Surrogate-model predictions

crystalline InGaZnO4, with Ga and Zn ordered in rows, complex of an Ag atom occupying a Ga site and a Sn_In substitution; estimated HSE06 (remark: shallow levels aren't counted); +1/0 level, VBM-referenced: 0.6 eV
Si-I, Pt_Si-Mn_i complex; surrogate HSE06 (remark: shallow levels aren't counted); transition level above valence band (+2/+1): 0.04 eV
3C-SiC (F-43m), Ge substituting for Si and substitutional Zn on the Si site side by side; surrogate HSE06 (remark: shallow levels aren't counted); -1/-2 charge-state transition energy above the VBM: 1.14 eV
ZrSiO4 (I41/amd), nearest-neighbor pair of F in place of one O atom and substitutional Cl on the O sublattice; ML-predicted HSE06 (remark: shallow levels aren't counted); ε(0/-2) referenced to the valence band edge: 5.99 eV
zinc-blende GaP (F-43m), Cu on the Ga site paired with substitutional In on the Ga sublattice; ML-estimated HSE06 (remark: shallow levels aren't counted); transition level above valence band (-1/-2): 0.8 eV
ZB GaAs, single As atom replacing Ga in the first coordination shell of a single Li interstitial; ML-HSE06 (remark: shallow levels aren't counted); thermodynamic +3/+2 level above the valence band: 0.08 eV
ceria (CeO2) (Fm-3m), complex of Hf at a site normally held by Ce and a single O vacancy at nearest-neighbour separation; estimated HSE06 (remark: shallow levels aren't counted); location of ε(+2/+1) above the valence band edge: 2.91 eV
2H-tungsten diselenide (P63/mmc), vanadium at an interstitial site adjacent to Mn at an interstitial site; ML-HSE06 (remark: shallow levels aren't counted); ε(0/+) − E_v: 1.03 eV
zinc-blende AlAs, In_Al substitution next to a Cu_i interstitial; ML-predicted HSE06 (remark: shallow levels aren't counted); ε(+1/-1) − E_V: 1.93 eV
alpha-Al2O3, Se on the O site beside C in place of one Al atom; surrogate HSE06 (remark: shallow levels aren't counted); thermodynamic -2/-3 level above the valence band: 6.1 eV
quartz (SiO2) (P3221), aluminum substituting for silicon beside silver at a silicon site; ML-predicted HSE06 (remark: shallow levels aren't counted); -2/-3 charge-state transition energy above the VBM: 4.31 eV
wurtzite ZnO, C_O-F_O pair; surrogate HSE06 (remark: shallow levels aren't counted); energy of the +3/+1 transition above the valence band top: 0.38 eV
HfO2 (Pca21), complex of W on the Hf sublattice and one C atom in place of a host Hf atom at nearest-neighbour separation; ML-HSE06 (remark: shallow levels aren't counted); ε(0/-1) above the valence band maximum: 4.15 eV
cubic In2O3, Se replacing an O atom paired with interstitial O; surrogate HSE06 (remark: shallow levels aren't counted); thermodynamic charge transition level (0/-2) from the valence band: 2.53 eV
β-Si3N4, H atom at an interstitial site beside substitutional Ag on the Si sublattice; ML-predicted HSE06 (remark: shallow levels aren't counted); -1/-2 level, VBM-referenced: 2.14 eV
bixbyite Y2O3, substitutional Ga on the O site and W at a site normally held by Y side by side; ML-estimated HSE06 (remark: shallow levels aren't counted); -1/-2 thermodynamic level (from VBM): 5.23 eV
cubic BN, La on B's site next to S on N's site; ML-predicted HSE06 (remark: shallow levels aren't counted); energy of the +1/0 transition above the valence band top: 5.54 eV
zircon-type HfSiO4, nearest-neighbor pair of a nitrogen atom at an interstitial site and an extra, interstitial chlorine atom; estimated HSE06 (remark: shallow levels aren't counted); +4/+3 ionization level above the VBM: 0.42 eV
hexagonal GaN, Te on N's site next to W on Ga's site; ML-HSE06 (remark: shallow levels aren't counted); thermodynamic +4/+3 level above the valence band: 0.67 eV
2H-MoS2 (P63/mmc), single O interstitial with the Ti-on-Mo substitution as its nearest neighbour; estimated HSE06 (remark: shallow levels aren't counted); 0/-1 level, VBM-referenced: 0.34 eV
rutile GeO2, Sn on the Ge sublattice next to Ni occupying one Ge site; estimated HSE06 (remark: shallow levels aren't counted); +1/0 level, VBM-referenced: 0.14 eV
cubic Sc2O3 (Ia-3), substitutional Se on the O sublattice next to a vacancy on the Sc site; ML-HSE06 (remark: shallow levels aren't counted); ε(-1/-3) above the valence band maximum: 3.01 eV
monoclinic ZrO2 (P21/c), complex of copper in place of one zirconium atom and a N_O substitution; ML-predicted HSE06 (remark: shallow levels aren't counted); thermodynamic charge transition level (+1/0) from the valence band: 2.39 eV
rutile SnO2, zinc replacing a tin atom beside a scandium atom occupying a tin site; ML-HSE06 (remark: shallow levels aren't counted); energy of the -1/-2 transition above the valence band top: 1.62 eV